{"formula": "Hf₂Ga₂Co₂Ru", "sg": "C2/m", "xc": "ML-r2SCAN", "cohesive energy with spin-orbit coupling [eV/atom]": 5.13}